Surrogate-model predictions

* P63/mmc NiSb(10-10) on P-6m2 TaN(10-10): ML-r²SCAN+rVV10 work of separation 0.72 J/m²
* film of PtSb(10-11) (P63/mmc) on VB2(10-12) (P6/mmm): ML-r²SCAN+rVV10 work of separation 3.12 J/m²
* film of RuAl(100) (Pm-3m) on ZnIn2Te4(001) (I-4): ML-r²SCAN+rVV10 (remark: this method failed a lab check: work of separation) work of separation 3.59 J/m²
* P4/mmm CoPt(101) on Fm-3m Rb2O(110): ML-r²SCAN+rVV10 (remark: this method failed a lab check: work of separation) work of separation 0.87 J/m²
* Ag(001)/Na2O(110) interface: ML-r²SCAN+rVV10 (remark: this method failed a lab check: a work of adhesion's change between two substrates) work of separation 0.95 J/m²
* film of V3Si(100) (Pm-3n) on Nb(100) (Im-3m): ML-r²SCAN+rVV10 work of separation 4.66 J/m²
* film of TiS3(001) (P21/m) on PtAs2(110) (Pa-3): ML-r²SCAN+rVV10 work of separation 0.53 J/m²
* film of Ba3SnO(100) (Pm-3m) on CuGaS2(110) (I-42d): ML-r²SCAN+rVV10 (remark: this method failed a lab check: work of separation) work of separation 1.56 J/m²
* film of Cu2CdSnS4(001) (I-42m) on PrOI(001) (P4/nmm): ML-r²SCAN+rVV10 work of separation 0.3 J/m²
* film of LaZn5(0001) (P6/mmm) on HfB2(0001) (P6/mmm): ML-r²SCAN+rVV10 work of separation 4.46 J/m²
* film of Cu(111) (Fm-3m) on TaSi2(10-10) (P6422): ML-r²SCAN+rVV10 work of separation 3.04 J/m²
* film of Ni2In3(10-10) (P-3m1) on TiAl3(001) (I4/mmm): ML-r²SCAN+rVV10 work of separation 3.1 J/m²
* film of FeSn(0001) (P6/mmm) on TaSb2(001) (C2/m): ML-r²SCAN+rVV10 work of separation 3.17 J/m²
* film of Hf2S(10-10) (P63/mmc) on InGaO3(0001) (P63/mmc): ML-r²SCAN+rVV10 (remark: this method failed a lab check: work of separation) work of separation 2.68 J/m²
* film of CuGaSe2(110) (I-42d) on BaHI(001) (P4/nmm): ML-r²SCAN+rVV10 work of separation 0.18 J/m²
* film of Ba2CaWO6(112) (I4/m) on B6As(10-11) (R-3m): ML-r²SCAN+rVV10 work of separation 2.27 J/m²
* film of Fe4N(100) (Pm-3m) on Ni2Si(001) (Pnma): ML-r²SCAN+rVV10 work of separation 4.65 J/m²
* film of Pd3Sn(110) (Pm-3m) on PtSi(011) (Pnma): ML-r²SCAN+rVV10 work of separation 3.07 J/m²
* film of Nb4AlC3(0001) (P63/mmc) on YCo5(11-21) (P6/mmm): ML-r²SCAN+rVV10 work of separation 4.28 J/m²
* film of Cu2CdSiS4(010) (Pmn21) on RbCaF3(100) (Pm-3m): ML-r²SCAN+rVV10 work of separation 0.37 J/m²
* film of MgCu2(100) (Fd-3m) on Na(110) (Im-3m): ML-r²SCAN+rVV10 work of separation 1.28 J/m²
* film of HfZrO4(001) (P21) [ferroelectric hafnia (100)] on HfGeO4(001) (I41/a): ML-r²SCAN+rVV10 work of separation 3.11 J/m²
* La(111)/baddeleyite-structured HfO2(−111) interface: ML-r²SCAN+rVV10 (remark: this method failed a lab check: a work of adhesion's change between two substrates) work of separation 1.6 J/m²
* F-43m ZnSe(110) on Fm-3m KBr(110): ML-r²SCAN+rVV10 work of separation 0.26 J/m²
* film of V3Sn(100) (Pm-3n) on NiSi(001) (Pnma): ML-r²SCAN+rVV10 work of separation 3.65 J/m²
* Pt(111)/LiGaO2(010) interface: ML-r²SCAN+rVV10 (remark: this method failed a lab check: a work of adhesion's change between two substrates) work of separation 1.38 J/m²
* film of ZnAl2Te4(100) (I-4) on AgAlSe2(101) (I-42d): ML-r²SCAN+rVV10 work of separation 0.54 J/m²
* film of YPd3(100) (Pm-3m) on AgScSe2(10-10) (P-3m1): ML-r²SCAN+rVV10 (remark: this method failed a lab check: work of separation) work of separation 1.76 J/m²
* film of Zr5Ge3(10-10) (P63/mcm) on Li2Te(110) (Fm-3m): ML-r²SCAN+rVV10 (remark: this method failed a lab check: work of separation) work of separation 1.43 J/m²
* Pnma NdScO3(100) on P-4m2 Ga2AsP(112) [zincblende (110)]: ML-r²SCAN+rVV10 work of separation 1.45 J/m²
* film of NbTe2(10-1) (C2/m) on SrWO4(112) (I41/a): ML-r²SCAN+rVV10 (remark: this method failed a lab check: work of separation) work of separation 0.36 J/m²
* film of SrSn2As2(0001) (R-3m) on MoO2(10-1) (P21/c): ML-r²SCAN+rVV10 work of separation 0.5 J/m²